| Compound | Theory | Remark | CBO (second layer − the first layer) [eV] |
|---|---|---|---|
| ZnS0.3125Te0.6875/Si0.875Ge0.125, pseudomorphic on GaP0.625Sb0.375(110) | ML-HSE06 with spin–orbit coupling | this method failed a lab check | -0.65 |
| Si0.59375Ge0.28125Sn0.125/Si0.625Ge0.375, pseudomorphic on Si(110) | ML-HSE06 with spin–orbit coupling | this method failed a lab check | 0.27 |
| GaAs0.9375P0.0625/In0.5Al0.5As, pseudomorphic on GaAs(001) | ML-HSE06 with spin–orbit coupling | this method failed a lab check | 0.08 |
| indium phosphide/Zn0.5625Cd0.4375Se, pseudomorphic on AlAs0.25Sb0.75(110) | ML-HSE06 with spin–orbit coupling | this method failed a lab check | 0.05 |
| In0.4375Ga0.5625As/Hg0.3125Zn0.6875Te0.5Se0.5, pseudomorphic on InP(001) | ML-HSE06 with spin–orbit coupling | this method failed a lab check | 0.33 |
| Si0.625Ge0.375/Si0.875Ge0.125, pseudomorphic on In0.25Ga0.75As(110) | ML-HSE06 with spin–orbit coupling | this method failed a lab check | -0.10 |
| indium phosphide/In0.1875Al0.25Ga0.5625As, pseudomorphic on Al0.5Ga0.5As(001) | ML-HSE06 with spin–orbit coupling | this method failed a lab check | 0.23 |
| In0.6875Ga0.3125As/In0.5Al0.1875Ga0.3125As, pseudomorphic on InP(001) | ML-HSE06 with spin–orbit coupling | this method failed a lab check | 0.29 |
| In0.1875Al0.125Ga0.6875As0.625P0.375/In0.0625Al0.0625Ga0.875As on GaAs(001) | ML-HSE06 with spin–orbit coupling | this method failed a lab check | -0.17 |
| In0.125Ga0.875As/GaAs0.5P0.5, pseudomorphic on In0.125Al0.875As(001) | ML-HSE06 with spin–orbit coupling | this method failed a lab check | 0.41 |
| Al0.125Ga0.875As0.375P0.625/GaAs0.4375P0.5625 on AlAs0.875Sb0.125(001) | ML-HSE06 with spin–orbit coupling | this method failed a lab check | 0.05 |
| In0.875Ga0.125As/In0.25Ga0.75Sb, pseudomorphic on In0.75Al0.25As(001) | ML-HSE06 with spin–orbit coupling | this method failed a lab check | 0.88 |
| In0.4375Ga0.5625Sb/Hg0.3125Cd0.6875S, pseudomorphic on GaSb(001) | ML-HSE06 with spin–orbit coupling | this method failed a lab check | -0.66 |
| GaAs0.625Sb0.375/Zn0.6875Mg0.3125S0.0625Se0.9375, pseudomorphic on InAs(001) | ML-HSE06 with spin–orbit coupling | this method failed a lab check | 0.44 |
| Al0.5625Ga0.4375As0.9375P0.0625/In0.5Al0.5P, pseudomorphic on AlP0.8125Sb0.1875(001) | ML-HSE06 with spin–orbit coupling | this method failed a lab check | -0.16 |
| In0.1875Al0.125Ga0.6875As/InP on GaAs(001) | ML-HSE06 with spin–orbit coupling | this method failed a lab check | -0.09 |
| MgS0.125Se0.875/Zn0.25Cd0.4375Mg0.3125Se, pseudomorphic on InP(001) | ML-HSE06 with spin–orbit coupling | this method failed a lab check | -0.79 |
| germanium/Si0.46875Ge0.4375Sn0.09375, pseudomorphic on Si0.25Ge0.75(001) | ML-HSE06 with spin–orbit coupling | this method failed a lab check | -0.15 |
| InAs0.375P0.625/AlAs0.375Sb0.625, pseudomorphic on Cd0.75Mg0.25Se(110) | ML-HSE06 with spin–orbit coupling | this method failed a lab check | 1.04 |
| In0.125Al0.1875Ga0.6875N/In0.0625Al0.75Ga0.1875N, pseudomorphic on GaN(10−10) | ML-HSE06 with spin–orbit coupling | this method failed a lab check | 0.72 |
| Si0.71875Ge0.28125/Si0.46875Ge0.53125 on Ge(001) | ML-HSE06 with spin–orbit coupling | this method failed a lab check | 0.24 |
| AlAs0.5Sb0.5/Hg0.25Cd0.75S0.375Se0.4375Te0.1875, pseudomorphic on GaAs(001) | ML-HSE06 with spin–orbit coupling | this method failed a lab check | -0.92 |
| In0.75Ga0.25P/gallium antimonide, pseudomorphic on GaSb(001) | ML-HSE06 with spin–orbit coupling | this method failed a lab check | 0.49 |
| AlP0.6875Sb0.3125/AlAs0.875P0.125 on Ge(110) | ML-HSE06 with spin–orbit coupling | this method failed a lab check | 0.15 |